formula, space group, system, functional, remark, result
monoclinic CaAg2PdF6, C2/m, -, ML-r²SCAN, -, mean sound speed 1.91 km/s
tetragonal ZnSiAs2, I-42d, samarium substitutional on zinc, ML-HSE, further charges may be stable; 4f levels left out, transition level below conduction band (+1/0) 0.23 eV
orthorhombic Ta5Ge, Cmmm, -, ML-r²SCAN, -, interband ε2 (3 eV) 17.4
orthorhombic F3CuSn3, Imm2, -, ML-r²SCAN, -, lowest plasma frequency 1.46 eV
trigonal Ca2PPt, P-3m1, -, ML-r²SCAN, -, hydrostatic bulk modulus 56 GPa
orthorhombic Mg2PtIn5, Cmcm, -, ML-r²SCAN, -, states at Fermi level 0.331 per eV per atom
tetragonal Zr2Ti2In, I4/mmm, -, ML-r²SCAN, -, reflectance (550 nm) 56.2 %
monoclinic LiCd2GaS4, C2/m, -, ML-r²SCAN, -, zero point energy 38.6 meV/atom
monoclinic Ca8PtRu2, C2/m, -, ML-r²SCAN, -, states at Fermi level with spin-orbit coupling 0.590 per eV per atom
(110) monoclinic Ba8PdAu2P surface, P2/m, -, ML-r²SCAN, -, tensile surface stress averaged over directions 0.11 N/m
triclinic Na6Ca3WO12, P-1, -, ML-r²SCAN, -, Young's modulus 108 GPa
monoclinic Ba4ScAl2In5O16, Cc, -, ML-r²SCAN, -, hydrostatic bulk modulus 109 GPa
trigonal Sr3Ga3TaSi2O14, P321, -, ML-HSE, -, density 5.06 g/cm³
monoclinic Cs2PuO3, C2/m, -, ML-r²SCAN, -, distance to the next valence band of its spin 0.053 eV
cubic Y2ZnIn, Fm-3m, -, ML-r²SCAN, -, colour CIELAB (L*) 79.1
cubic LiV3S4, P-43m, -, ML-r²SCAN, -, interband ε2 (2 eV) 2.84
orthorhombic CaCdO2, Pnma, -, ML-r2SCAN+SOC, -, valence spin splitting coefficient α 0.0000 eV Å
VAg, P21/m, -, ML-r²SCAN, -, resistivity times mean free path along best axis 11.3 ×10⁻¹⁶ Ω m²
triclinic Be2Cr6Br10F3, P1, -, ML-r2SCAN+rVV10 shifted to the HSE06 gap, -, refractive index at 589 nm 2.04
Ru4ZnGa2, Pbam, -, ML-r²SCAN, -, reflectance (dip in reflectance) 56.4 %
CoAgGe, P42/mmc, -, ML-r²SCAN, -, interband ε2 (3 eV) 13.4
monoclinic Mg2MoIrO6, C2/m, -, ML-r²SCAN, -, Curie Weiss temperature 46 K
rhombohedral Cu2Mn3TiS8, R-3m, -, ML-r²SCAN, -, permittivity at 633 nm (ε2) 9.7
rhombohedral LaMgPd4Sn2, R-3m, -, ML-r²SCAN, -, universal anisotropy index 1.00